largely disordered CdTc on amorphous ZrO2 with 4.5 O/nm² between them / ML-r²SCAN (remark: a learned potential made the glass; this method failed a lab check) / effective workfunction Φ_eff: 4.53 eV
crystalline Nb3Pd/SiO2 stack / ML-r²SCAN (remark: a learned potential made the glass; this method failed a lab check) / effective workfunction Φ_eff: 4.11 eV
largely disordered ScTa on amorphous HfSiO4 / ML-r²SCAN (remark: a learned potential made the glass; this method failed a lab check) / effective workfunction Φ_eff: 3.76 eV
Ta3Cd on amorphous Al2O3 / ML-r²SCAN (remark: a learned potential made the glass; this method failed a lab check) / effective workfunction Φ_eff: 3.85 eV
Re3Hf/HfSiO4 stack, interfacial oxygen 4.5 nm⁻² / ML-r²SCAN (remark: a learned potential made the glass; this method failed a lab check) / effective workfunction Φ_eff: 4.41 eV
crystalline ReZr/ZrO2 stack / ML-r²SCAN (remark: a learned potential made the glass; this method failed a lab check) / effective workfunction Φ_eff: 3.60 eV
Rh3Zn/Al2O3 stack / ML-r²SCAN (remark: a learned potential made the glass; this method failed a lab check) / effective workfunction Φ_eff: 4.56 eV
NbV/HfO2 stack, interfacial oxygen 4.5 nm⁻² / ML-r²SCAN (remark: a learned potential made the glass; this method failed a lab check) / effective workfunction Φ_eff: 3.92 eV
crystalline VWC2/ZrO2 stack / ML-r²SCAN (remark: a learned potential made the glass; this method failed a lab check) / effective workfunction Φ_eff: 4.26 eV
crystalline W3Nb/Al2O3 stack, interfacial oxygen 7 nm⁻² / ML-r²SCAN (remark: a learned potential made the glass; this method failed a lab check) / effective workfunction Φ_eff: 4.78 eV
MoZn on amorphous Al2O3 / ML-r²SCAN (remark: a learned potential made the glass; this method failed a lab check) / effective workfunction Φ_eff: 3.90 eV
Cr3Cu/ZrO2 stack / ML-r²SCAN (remark: a learned potential made the glass; this method failed a lab check) / effective workfunction Φ_eff: 4.07 eV
largely disordered Tl3Mg/Al2O3 stack, interfacial oxygen 7 nm⁻² / ML-r²SCAN (remark: a learned potential made the glass; this method failed a lab check) / effective workfunction Φ_eff: 4.87 eV
AlPd/SiO2 stack / ML-r²SCAN (remark: a learned potential made the glass; this method failed a lab check) / effective workfunction Φ_eff: 4.20 eV
AgCu/HfO2 stack / ML-r²SCAN (remark: a learned potential made the glass; this method failed a lab check) / effective workfunction Φ_eff: 3.99 eV
crystalline TaRuC2/HfO2 stack / ML-r²SCAN (remark: a learned potential made the glass; this method failed a lab check) / effective workfunction Φ_eff: 4.29 eV
HfSb on amorphous ZrO2 / ML-r²SCAN (remark: a learned potential made the glass; this method failed a lab check) / effective workfunction Φ_eff: 3.77 eV
largely disordered ScNi/Al2O3 stack / ML-r²SCAN (remark: a learned potential made the glass; this method failed a lab check) / effective workfunction Φ_eff: 3.40 eV
Co3Pt/ZrO2 stack / ML-r²SCAN (remark: a learned potential made the glass; this method failed a lab check) / effective workfunction Φ_eff: 4.56 eV
crystalline MoNb/Al2O3 stack / ML-r²SCAN (remark: a learned potential made the glass; this method failed a lab check) / effective workfunction Φ_eff: 4.11 eV
Ni3In/HfO2 stack / ML-r²SCAN (remark: a learned potential made the glass; this method failed a lab check) / effective workfunction Φ_eff: 4.07 eV
crystalline ZrC/Al2O3 stack / ML-r²SCAN (remark: a learned potential made the glass; this method failed a lab check) / effective workfunction Φ_eff: 4.32 eV
crystalline Zr3AlC4/Al2O3 stack / ML-r²SCAN (remark: a learned potential made the glass; this method failed a lab check) / effective workfunction Φ_eff: 3.54 eV
BaLa on amorphous HfSiO4 with 7 O/nm² between them / ML-r²SCAN (remark: a learned potential made the glass; this method failed a lab check) / effective workfunction Φ_eff: 3.58 eV
PtZn/HfO2 stack / ML-r²SCAN (remark: a learned potential made the glass; this method failed a lab check) / effective workfunction Φ_eff: 4.23 eV
Y3Zn/SiO2 stack / ML-r²SCAN (remark: a learned potential made the glass; this method failed a lab check) / effective workfunction Φ_eff: 3.25 eV
crystalline Au3Mo on amorphous HfO2 / ML-r²SCAN (remark: a learned potential made the glass; this method failed a lab check) / effective workfunction Φ_eff: 4.70 eV
crystalline AlTc/HfSiO4 stack, interfacial oxygen 2 nm⁻² / ML-r²SCAN (remark: a learned potential made the glass; this method failed a lab check) / effective workfunction Φ_eff: 4.60 eV
Cu3Be/SiO2 stack / ML-r²SCAN (remark: a learned potential made the glass; this method failed a lab check) / effective workfunction Φ_eff: 4.07 eV
Mo3Pt/ZrO2 stack / ML-r²SCAN (remark: a learned potential made the glass; this method failed a lab check) / effective workfunction Φ_eff: 4.17 eV
FePt on amorphous SiO2 / ML-r²SCAN (remark: a learned potential made the glass; this method failed a lab check) / effective workfunction Φ_eff: 4.73 eV
crystalline HfTaC2/HfO2 stack, interfacial oxygen 4.5 nm⁻² / ML-r²SCAN (remark: a learned potential made the glass; this method failed a lab check) / effective workfunction Φ_eff: 3.61 eV